Machine-learning estimates, not calculations

With surrogate r2SCAN+rVV10, we obtain for bcc Mo(111) deposited on hexagonal La(0001) a W_sep of 3.2 J/m^2.
Calculations on Pnma ZrGe(001) on C2/c SrGeO3(11-1) with surrogate r2SCAN+rVV10 (remark: this method failed a lab check: work of separation) yield a W_sep of 1.03 J/m^2.
Calculations on hexagonal Hf(101̄0) deposited on cubic CdS(110) with surrogate r2SCAN+rVV10 (remark: this method failed a lab check: work of separation) yield a W_sep of 2.44 J/m^2.
Calculations on cubic LaMg(100) deposited on hexagonal ZrB₂(112̄0) with surrogate r2SCAN+rVV10 yield a W_sep of 2.77 J/m^2.
Calculations on face-centered cubic Ni(111) deposited on orthorhombic BaAu₂P₄(001) with surrogate r2SCAN+rVV10 (remark: this method failed a lab check: work of separation) yield a W_sep of 3 J/m^2.
Calculations on Pm-3m SrTl(111) on Fm-3m Rb2Se(111) with surrogate r2SCAN+rVV10 (remark: this method failed a lab check: work of separation) yield a W_sep of 0.68 J/m^2.
With surrogate r2SCAN+rVV10, we obtain for tetragonal SrMoO₄(101) deposited on tetragonal BiOCl(001) a W_sep of 0.26 J/m^2.
Calculations on cubic Li₂AgSb(110) deposited on tetragonal SnO₂(100) with surrogate r2SCAN+rVV10 yield a W_sep of 1.47 J/m^2.
With surrogate r2SCAN+rVV10, we obtain for orthorhombic PdSi(101) deposited on orthorhombic CsPbBr₃(010) (remark: this method failed a lab check: work of separation) a W_sep of 0.69 J/m^2.
Calculations on Pnma Pt2Ge3(001) on Pm-3m LaSn3(100) with surrogate r2SCAN+rVV10 yield a W_sep of 1.84 J/m^2.
With surrogate r2SCAN+rVV10, we obtain for tetragonal MoO₂(100) deposited on orthorhombic ScSi(111) a W_sep of 2.43 J/m^2.
With surrogate r2SCAN+rVV10, we obtain for Cmce CoGe2(111) on P4/nmm LaOF(001) (remark: this method failed a lab check: work of separation) a W_sep of 0.61 J/m^2.
With surrogate r2SCAN+rVV10, we obtain for fcc Co(100) deposited on CsCl-type HoHg(100) a W_sep of 3.3 J/m^2.
With surrogate r2SCAN+rVV10, we obtain for hexagonal HfB₂(101̄1) deposited on cubic PtSn₂(111) a W_sep of 1.84 J/m^2.
Calculations on the WO₃(001)–W(110) interface with surrogate r2SCAN+rVV10 (remark: this method failed a lab check: a work of adhesion's change between two substrates) yield a W_sep of 1.65 J/m^2.
Calculations on orthorhombic CuTe(001) deposited on tetragonal Na₂HgO₂(001) with surrogate r2SCAN+rVV10 (remark: this method failed a lab check: work of separation) yield a W_sep of 0.23 J/m^2.
With surrogate r2SCAN+rVV10, we obtain for MAX-phase Ti₂GaN(101̄0) deposited on orthorhombic PtSi(101) a W_sep of 2.08 J/m^2.
With surrogate r2SCAN+rVV10, we obtain for Ba(110) on VN(001) (rock salt structure) (remark: this method has passed no lab check, and failed one on pairs that react) a W_sep of 1.33 J/m^2.
With surrogate r2SCAN+rVV10, we obtain for fluorite-type PrH₂(110) deposited on monoclinic ZrTe₃(101̄) a W_sep of 1.64 J/m^2.
Calculations on orthorhombic Co₂Si(101) deposited on cubic MgAg(110) with surrogate r2SCAN+rVV10 yield a W_sep of 2.8 J/m^2.
Calculations on orthorhombic Cu₃Sn(100) deposited on cubic ZrRu(110) with surrogate r2SCAN+rVV10 yield a W_sep of 3.25 J/m^2.
With surrogate r2SCAN+rVV10, we obtain for hexagonal FeSn(101̄0) deposited on trigonal CaCd₂As₂(101̄1) (remark: this method failed a lab check: work of separation) a W_sep of 0.84 J/m^2.
With surrogate r2SCAN+rVV10, we obtain for Pm-3m FeCo(110) on Fm-3m LiBr(110) (remark: this method failed a lab check: work of separation) a W_sep of 0.64 J/m^2.
Calculations on rhombohedral PdCoO₂(011̄2) deposited on body-centered tetragonal In(101) with surrogate r2SCAN+rVV10 yield a W_sep of 1.59 J/m^2.